Surrogate-model predictions for known or invented materials (not simulated directly):

Ba3SnIrO7 (space group I4mm)
functional: ML-r2SCAN meta-GGA
E: 164 GPa

tetragonal Sc₁₂MgGa₃ (space group No. 123)
functional: ML-r2SCAN meta-GGA
E: 100 GPa

Fe3CoIr2 (space group Cmmm)
functional: ML-r2SCAN meta-GGA
E: 262 GPa

monoclinic Ni₂CSi₂O₈ (space group No. 14)
functional: ML-r2SCAN+U
E: 132 GPa

LiPO2NH (space group R-3)
functional: ML-r2SCAN meta-GGA
E: 72 GPa

monoclinic Ca₃Ni₄Si₄ (space group No. 12)
functional: ML-r2SCAN meta-GGA
E: 120 GPa

monoclinic ThSiOS₃ (space group No. 13)
functional: ML-r2SCAN meta-GGA
E: 74 GPa

Ni4FeSe4 (space group I-42m)
functional: ML-r2SCAN meta-GGA
E: 83 GPa

tetragonal ThDy₂Co (space group No. 81)
functional: ML-r2SCAN+rVV10
E: 64 GPa

tetragonal Ca₂HfZr₂ (space group No. 139)
functional: ML-r2SCAN meta-GGA
E: 65 GPa

tetragonal KHf₂N₃ (space group No. 139)
functional: ML-r2SCAN meta-GGA
E: 177 GPa

tetragonal Ta₄BeV₄SiNiRh (space group No. 129)
functional: ML-r2SCAN meta-GGA
E: 280 GPa

BaSb10O10S6 (space group C2/c)
functional: ML-r2SCAN meta-GGA
E: 35 GPa

Cs2RbLaCl6 (space group Fm-3m)
functional: ML-r2SCAN+rVV10
E: 19 GPa

triclinic VN₃S₂Cl₂ (space group No. 2)
functional: ML-r2SCAN+rVV10
E: 24 GPa

rhombohedral RhCLa₂ (space group No. 166)
functional: ML-r2SCAN+rVV10
E: 56 GPa